Estimates, from a fitted model

Quick answer: PCl5 has a room-temperature ML-estimated C33 of 30.0 GPa.